Learned estimates of DFT results for materials that may not exist (not first-principles results).

Sc2W3O12 in Pbcn, Cl on O's site
functional: ML-r2SCAN with HSE06 band edges
remark: further charges may be stable
ε(0/−1) − E_v: 5.32 eV

Ba3Nb2O2(PO4)4 in P-1, K on Ba's site
functional: ML-DFT-HSE06
remark: further charges may be stable
ε(0/−1) − E_v: 0.84 eV

Ag2AlBS4 in I-4, No. 82, Ag-site vacancy
functional: ML-DFT-HSE06
remark: further charges may be stable
ε(0/−1) − E_v: 0.17 eV

K2GeF8 in P2_1/m, No. 11, F-site vacancy
functional: ML-r2SCAN with HSE06 band edges
remark: further charges may be stable
ε(0/−1) − E_v: 4.55 eV

ordered ZnTe0.5S0.5 in I-42d, No. 122, Zn-site vacancy
functional: ML-DFT-HSE06
remark: further charges may be stable
ε(0/−1) − E_v: 0.53 eV

InNbO4 in I41/a, Nb on In's site
functional: ML-DD-RSH-CAM
remark: further charges may be stable
ε(0/−1) − E_v: 5.23 eV

CdZnTe2 in P-4m2, Zn vacancy
functional: ML-DFT-HSE06
remark: further charges may be stable
ε(0/−1) − E_v: 0.32 eV

SrBi2Ga4O10 in P2_1/c, No. 14, Mg incorporated on the Ga sublattice
functional: ML-r2SCAN with HSE06 band edges
remark: further charges may be stable
ε(0/−1) − E_v: 1.18 eV

SrZnAsF in P4/nmm, No. 129, As on the F site
functional: ML-DFT-HSE06
remark: further charges may be stable
ε(0/−1) − E_v: 1.36 eV

ordered Ga0.5Al0.5N in Pmc2_1, No. 26, Mg incorporated on the Al sublattice
functional: ML-DFT-HSE06
remark: further charges may be stable
ε(0/−1) − E_v: 0.50 eV

Zn2TiO4 in Cmmm, No. 65, N incorporated on the O sublattice
functional: ML-DFT-HSE06
remark: further charges may be stable
ε(0/−1) − E_v: 0.93 eV

IrAs3 in Im-3, Sn on As's site
functional: ML-DFT-HSE06
remark: further charges may be stable
ε(0/−1) − E_v: 0.00 eV

AgAl5S8 in P-4, No. 81, F incorporated on the S sublattice
functional: ML-DFT-HSE06
remark: further charges may be stable
ε(0/−1) − E_v: 2.25 eV

MoTe2 in R3m, No. 160, Cl incorporated on the Te sublattice
functional: ML-r2SCAN+rVV10 with HSE06 band edges
remark: further charges may be stable
ε(0/−1) − E_v: 1.25 eV

ZnTe in P6_3mc, No. 186, Zn on the Te site
functional: ML-DFT-HSE06
remark: further charges may be stable
ε(0/−1) − E_v: 1.37 eV

SbOF in Pnma, No. 62, C incorporated on the O sublattice
functional: ML-DFT-HSE06
remark: further charges may be stable
ε(0/−1) − E_v: 1.75 eV